Estimated by a model fitted to DFT

{"compound": "monoclinic HfO2", "system": "nearest-neighbour configuration of Li substituting for Hf and the Hf vacancy", "method": "surrogate HSE06", "binding energy (positive if they attract) (Fermi level at mid-gap) [eV]": -1.51}
{"compound": "zinc-blende ZnS", "system": "Hf in interstitial configuration, q = 0", "method": "ML-r2SCAN", "migration barrier [eV]": 1.17}
{"compound": "wurtzite ZnO", "space_group": "P63mc", "system": "substitutional Zr on the Zn site paired with the As-on-O substitution at nearest-neighbour distance", "method": "ML-HSE06", "binding energy (positive if they attract) (As_O(-1) + Zr_Zn(+2) → As_O–Zr_Zn(+1)) [eV]": 1.28}
{"compound": "4H-SiC", "system": "S_C-Ni_i complex", "method": "ML-HSE06", "remark": "shallow levels aren't counted", "E(+1/0) − E_VBM [eV]": 2.62}